ML-r2SCAN with HSE06 band edges predicts that a K-for-Ba substitution in ordered Ba0.75Sr0.25O (#65) (remark: further charges may be stable) has a (0/-) acceptor level above the valence band of 0.35 eV.
ML-HSE06 hybrid DFT predicts that C on P's site in InP (P63mc) (remark: further charges may be stable) has a (0/-) acceptor level above the valence band of 0.05 eV.
ML-HSE06 hybrid DFT gives a Li-for-Zn substitution in wurtzite-kesterite Cu2ZnSiS4 (remark: further charges may be stable) a (0/-) acceptor level above the valence band of 0.15 eV.
ML-r2SCAN with HSE06 band edges gives a N-for-O substitution in BaAu2O4 (#88) (remark: further charges may be stable) a (0/-) acceptor level above the valence band of 2.48 eV.
ML-r2SCAN meta-GGA gives a N-for-O substitution in Y2O3 (#164) (remark: further charges may be stable) a (0/-) acceptor level above the valence band of 2.03 eV.
ML-r2SCAN with HSE06 band edges gives Ge on As's site in Cu6As4S9 (P1) (remark: further charges may be stable) a (0/-) acceptor level above the valence band of 0.00 eV.
ML-r2SCAN with HSE06 band edges gives a N-for-S substitution in Ca2SiS4 (#62) (remark: further charges may be stable) a (0/-) acceptor level above the valence band of 1.12 eV.
ML-HSE06 hybrid DFT predicts that a Ga-for-Ge substitution in Mg6GeO8 (#225) (remark: further charges may be stable) has a (0/-) acceptor level above the valence band of 0.98 eV.